C18La7Ti2V3 (R-3m, #166) by ML-r2SCAN meta-GGA => resistivity at 300 K 97 μΩ cm
Ta2TiSe6 (2L) by ML-r2SCAN+rVV10 (remark: this method failed a lab check) => work of separation 0.346 J/m²
CoAl(110) coating on LiGaO2(100) (β-NaFeO2 type) by ML-r2SCAN+rVV10 with HSE06 band edges => electron barrier 1.44 eV
amorphous Bi45Ta28Hf16Zn11 oxide by ML-r2SCAN+rVV10 (remark: a learned potential made the glass) => formation energy -2.37 eV/atom
C7CuSb2Zr13 (P4mm, #99) by ML-r2SCAN meta-GGA => shear modulus 83 GPa
Cd5F4H6PbS8 (P1, #1) by ML-r2SCAN+rVV10 => shear modulus 11.8 GPa
melt-quenched amorphous Al0.73Si0.27O1.25N0.26 by ML-r2SCAN meta-GGA (remark: a learned potential made the glass) => predicted gap with tail states 3.52 eV
Ag6MnS4 (P6_3mc, #186) by ML-r2SCAN and HSE06 => static dielectric constant 13.3
melt-quenched amorphous Ge41As13Se12S34 (at.%) by ML-r2SCAN with HSE06's shift (remark: a learned potential made the glass; this method failed a lab check) => predicted Tauc gap 1.09 eV
Bi(0001) coating on YF3(001) (β-YF3 type) by ML-r2SCAN+rVV10 with HSE06 band edges => electron barrier 4.44 eV
PbTiO3/Ag0.5K0.5TaO3 heterojunction on NaTa0.25Sb0.75O3(001) by an ML model of a dielectric-dependent hybrid + SOC (remark: this method failed a lab check) => electron barrier from the first layer into the second 0.21 eV
CsNa2O4RbTi (Ima2, #46) by ML-r2SCAN+rVV10 => hole mass 6.8 m_e
KTaO3/Y0.5La0.5ScO3 heterojunction on PrScO3(001) by an ML model of a dielectric-dependent hybrid + SOC (remark: this method failed a lab check) => electron barrier from the first layer into the second 2.54 eV
HfYZn2 (P4/mmm, #123) by ML-r2SCAN meta-GGA => shear modulus 45.6 GPa
Cs2Al4Sb3Te2I (P-4m2) by ML-HSE06 hybrid DFT => predicted band gap 1.72 eV
C12H12CoN2O6Al2 (P-1, #2) by ML-r2SCAN+rVV10 => hole mass 25.9 m_e